Compound, Symmetry, Functional, Remark, Result
Ca₄V₁₅Cr₃Ga₄Ge₈, #64, ML-r²SCAN, -, density of states at the Fermi level 0.522 per eV per atom
Ba₆RhAl₂, #14, ML-r²SCAN, -, net magnetization 0.081 Bohr magnetons per atom
Ba₇SrZn₈O₁₆, #62, ML-HSEsol, -, net magnetization 0.000 Bohr magnetons per atom
a-As₀.₃₇Sb₀.₃₆P₀.₂₇, -, ML-r²SCAN+rVV10, a learned potential made the glass, mean coordination number (MCN) 3.0